Surrogate-model predictions

CuAu (001)/AlInAs<sub>2</sub> (100) [zincblende (110)] interface
functional: estimated r2SCAN+rVV10
remark: this method failed a lab check: work of separation
work per unit area to separate the interface into two free surfaces: 2.11 J/m^2

Ti<sub>3</sub>AlC<sub>2</sub> (0001)/AlP (111)A interface
functional: estimated r2SCAN+rVV10
remark: this method failed a lab check: work of separation
work per unit area to separate the interface into two free surfaces: 3.15 J/m^2

Nb<sub>5</sub>B<sub>6</sub> (010)/tetragonal HfO<sub>2</sub> (001) interface
functional: estimated r2SCAN+rVV10
remark: this method failed a lab check: work of separation
work per unit area to separate the interface into two free surfaces: 2.52 J/m^2

Cu<sub>3</sub>Au (111)/MgPd (100) interface
functional: estimated r2SCAN+rVV10
work per unit area to separate the interface into two free surfaces: 2.91 J/m^2

Cu<sub>2</sub>GeTe<sub>3</sub> (010)/Fe<sub>3</sub>Al (100) interface
functional: estimated r2SCAN+rVV10
work per unit area to separate the interface into two free surfaces: 2.03 J/m^2

LaCu<sub>2</sub> (10-10)/Cu<sub>3</sub>Sn (001) interface
functional: estimated r2SCAN+rVV10
work per unit area to separate the interface into two free surfaces: 2.33 J/m^2

Cu<sub>3</sub>Sn (001)/CoSn<sub>2</sub> (110) interface
functional: estimated r2SCAN+rVV10
work per unit area to separate the interface into two free surfaces: 2.01 J/m^2

MgPd (110)/ThSe<sub>2</sub> (100) interface
functional: estimated r2SCAN+rVV10
remark: this method failed a lab check: work of separation
work per unit area to separate the interface into two free surfaces: 1 J/m^2

Na (110)/K (100) interface
functional: estimated r2SCAN+rVV10
work per unit area to separate the interface into two free surfaces: 0.27 J/m^2

Mo (110)/Gd<sub>2</sub>O<sub>3</sub> (110) interface
functional: estimated r2SCAN+rVV10
remark: this method failed a lab check: work of separation
work per unit area to separate the interface into two free surfaces: 1.92 J/m^2

P63/mcm Zr5Si3(10-10) on I4/mmm ZrAl3(001)
functional: estimated r2SCAN+rVV10
work per unit area to separate the interface into two free surfaces: 3.4 J/m^2

Fd-3m ScNi2(111) on Pm-3m TiRe(111)
functional: estimated r2SCAN+rVV10
work per unit area to separate the interface into two free surfaces: 4.53 J/m^2